Estimates, from a fitted model

For each compound: ML-estimated Knoop hardness [GPa]; ML-estimated Debye temperature θ_D [kelvin]; ML-estimated formation enthalpy [eV/atom]
LaPr₆ is 0.495 148 -0.06
Mn₂.₆₆Rh₅B₁.₈Si₀.₂ is 6.5 363 -0.45
OsPb₂ is 1.98 163 0.27
GaTeAu is 2.25 167 -0.32
Mg₂Co₅CuB₂ is 9.3 487 -0.19
Sc₂IrPd₅C is 4.88 276 -0.70
NdSrAgS₃ is 2.26 264 -1.84
Nb₀.₉₅V₀.₀₅C (space group Fm3̄m, cubic) is 27.6 777 -0.70